Estimated by a model fitted to DFT

ML-HSE06 run on beta-Ga2O3 in C2/m, complex of Li at a site normally held by Ga and the Ga vacancy at nearest-neighbour separation (remark: shallow levels aren't counted) finished: transition level above valence band (-3/-4) = 2.63 eV
ML-predicted DFT-r2SCAN run on wurtzite beryllia, migration of the vanadium interstitial, q=+3 finished: migration barrier = 2.02 eV
ML-HSE06 run on α-Al2O3, O at an Al site beside Be at an Al site finished: energy lowering upon pairing, Be_Al(-1) + O_Al(-4) + e⁻ → Be_Al–O_Al(-6) = -0.59 eV
estimated HSE06 run on diamond cubic Si in Fd-3m, Se on Si's site next to interstitial Fe finished: binding energy (positive if they attract) (between neutral defects) = 0.57 eV
ML-HSE06 run on wurtzite AlN, substitutional Fe on the Al sublattice paired with substitutional W on the Al sublattice (remark: shallow levels aren't counted) finished: ε(+1/0) referenced to the valence band edge = 3.02 eV
ML-HSE06 run on polar orthorhombic HfO2, Be_Hf-Li_Hf pair finished: binding energy (positive if they attract) (Be_Hf(-2) + Li_Hf(-1) → Be_Hf–Li_Hf(-3)) = 0.87 eV
ML-estimated r2SCAN run on C54 TiSi2, Ba on the Ti site paired with a Ti vacancy finished: long-range migration barrier = 3.74 eV
ML-HSE06 run on wurtzite GaN, Na on Ga's site next to interstitial Ga finished: pair binding energy at total charge +1 = 4.83 eV